trigonal SrMnPtO6 (P312) / ML-r²SCAN (remark: without LO-TO splitting) / maximum zone-center phonon frequency (no LO-TO splitting): 670 cm-1
SnIBr (Pnma) / ML-r2SCAN+rVV10 (remark: without LO-TO splitting) / maximum zone-center phonon frequency (no LO-TO splitting): 162 cm-1
tetragonal Cs3LiSn4 (P4_1) / ML-HSE06+D3 (remark: without LO-TO splitting) / maximum zone-center phonon frequency (no LO-TO splitting): 296 cm-1
monoclinic In2Si2Se3O3 (C2/c) / ML-r2SCAN+rVV10 (remark: without LO-TO splitting) / maximum zone-center phonon frequency (no LO-TO splitting): 1114 cm-1
rhombohedral Na4AlNH4 (R3m) / ML-r²SCAN (remark: without LO-TO splitting) / maximum zone-center phonon frequency (no LO-TO splitting): 1670 cm-1
rhombohedral thallium antimony disulfide (TlSbS2) (R-3m) / ML-r2SCAN+rVV10 (remark: without LO-TO splitting) / maximum zone-center phonon frequency (no LO-TO splitting): 245 cm-1
triclinic Si24TeSe47 (P1) / ML-r2SCAN+rVV10 (remark: without LO-TO splitting) / maximum zone-center phonon frequency (no LO-TO splitting): 522 cm-1
triclinic InAg2SiSe3S (P1) / ML-r2SCAN+rVV10 (remark: without LO-TO splitting) / maximum zone-center phonon frequency (no LO-TO splitting): 514 cm-1
triclinic KAgNb4As2Te20 (P1) / ML-HSEsol (remark: without LO-TO splitting) / maximum zone-center phonon frequency (no LO-TO splitting): 265 cm-1
monoclinic LiAlBr3 (P2_1/m) / ML-r2SCAN+rVV10 (remark: without LO-TO splitting) / maximum zone-center phonon frequency (no LO-TO splitting): 446 cm-1
monoclinic Rb4Re4SiGe2O16 (Cm) / ML-r²SCAN (remark: without LO-TO splitting) / maximum zone-center phonon frequency (no LO-TO splitting): 936 cm-1
orthorhombic LuBiO3 (Pnma) / ML-r²SCAN (remark: without LO-TO splitting) / maximum zone-center phonon frequency (no LO-TO splitting): 588 cm-1
cubic YCu3Rh4S12 (Im-3) / ML-r²SCAN (remark: without LO-TO splitting) / maximum zone-center phonon frequency (no LO-TO splitting): 398 cm-1
tetragonal LiMn6O12 (P4_1) / ML-r2SCANh (remark: without LO-TO splitting) / maximum zone-center phonon frequency (no LO-TO splitting): 782 cm-1
orthorhombic AuRhGeS3 (Cmcm) / ML-r²SCAN (remark: without LO-TO splitting) / maximum zone-center phonon frequency (no LO-TO splitting): 402 cm-1
tetragonal lanthanum vanadium trioxide (LaVO3) (P4/ncc) / ML-r2SCAN+U (remark: without LO-TO splitting) / maximum zone-center phonon frequency (no LO-TO splitting): 674 cm-1
BiAs3(VO4)6 (P21) / ML-r²SCAN (remark: without LO-TO splitting) / maximum zone-center phonon frequency (no LO-TO splitting): 1055 cm-1
tetragonal lithium scandium tetrafluoride (LiScF4) (I4_1/a) / ML-r²SCAN (remark: without LO-TO splitting) / maximum zone-center phonon frequency (no LO-TO splitting): 533 cm-1
Rb3NbTe4 (I-43m) / ML-r2SCAN+rVV10 (remark: without LO-TO splitting) / maximum zone-center phonon frequency (no LO-TO splitting): 238 cm-1
rhombohedral Si2OS3 (R-3) / ML-r²SCAN (remark: without LO-TO splitting) / maximum zone-center phonon frequency (no LO-TO splitting): 972 cm-1
orthorhombic YCaAs (Pnma) / ML-r²SCAN (remark: without LO-TO splitting) / maximum zone-center phonon frequency (no LO-TO splitting): 222 cm-1
monoclinic Sr2NiPtO6 (P2_1/c) / ML-r2SCAN+U (remark: without LO-TO splitting) / maximum zone-center phonon frequency (no LO-TO splitting): 655 cm-1
orthorhombic BaAs5S2F16 (Pbca) / ML-r²SCAN (remark: without LO-TO splitting) / maximum zone-center phonon frequency (no LO-TO splitting): 720 cm-1
orthorhombic Tl2CuVS4 (Fddd) / ML-r2SCAN+rVV10 (remark: without LO-TO splitting) / maximum zone-center phonon frequency (no LO-TO splitting): 478 cm-1
Bi12WMo3Te2O36 (P1) / ML-r²SCAN (remark: without LO-TO splitting) / maximum zone-center phonon frequency (no LO-TO splitting): 929 cm-1
rhombohedral Ti3PoSe (R32) / ML-r²SCAN (remark: without LO-TO splitting) / maximum zone-center phonon frequency (no LO-TO splitting): 280 cm-1
tetragonal Pr2Fe2O3Se2 (I4/mmm) / ML-r²SCAN (remark: without LO-TO splitting) / maximum zone-center phonon frequency (no LO-TO splitting): 481 cm-1
trigonal Co2NiPt5F26 (P-3m1) / ML-r2SCAN+rVV10 (remark: without LO-TO splitting) / maximum zone-center phonon frequency (no LO-TO splitting): 678 cm-1
tetragonal Na3HfSe4 (I-42m) / ML-r²SCAN (remark: without LO-TO splitting) / maximum zone-center phonon frequency (no LO-TO splitting): 261 cm-1
spinel Lu2MnSe4 / ML-r2SCAN+rVV10 (remark: without LO-TO splitting) / maximum zone-center phonon frequency (no LO-TO splitting): 229 cm-1
tetragonal BaGdCuCoO5 (P4mm) / ML-r2SCAN+U (remark: without LO-TO splitting) / maximum zone-center phonon frequency (no LO-TO splitting): 635 cm-1
SrBaO2 (R-3c) / ML-r²SCAN (remark: without LO-TO splitting) / maximum zone-center phonon frequency (no LO-TO splitting): 381 cm-1